Throughout this document, values are a machine-learned model's estimates of what the named functional would produce, not calculations or measurements. Some random noise has been added.

At the estimated DFT-HSE06 level, the defect-pair binding energy (all species neutral, positive for attraction) for substitutional C on the S site directly beside N on the S sublattice in monolayer MoS2 is 1.13 eV.
With the estimated DFT-HSE06 functional, the E_b (positive if bound) for neutral pair from neutral constituents for the arsenic-iron pair (As_O–Fe_i) in sinoite (disilicon dinitride oxide) works out to 4.1 eV.
In this work, the Eb (neutral pair from neutral constituents, positive = bound) for the (Cu_{i} + Sb_{N}) complex in zinc-blende BN at the estimated DFT-HSE06 level is 0.57 eV.
For a system consisting of Ba on Ga's site next to N on P's site in zinc-blende GaP (F-43m), the estimated DFT-HSE06 binding energy (positive if they attract) (between neutral defects) is about 1.92 eV.
With estimated DFT-HSE06, the E_b (neutral defects, positive = bound) for a nearest-neighbor V_O–Cu_i pair in alpha-quartz O2Si is 2.7 eV.
With exchange and correlation described by estimated DFT-HSE06, the binding energy (positive if they attract) (between neutral defects) for a H–Ti defect pair (H_Se–Ti_Zn) in zinc monoselenide (ZnSe) is 1.33 eV.
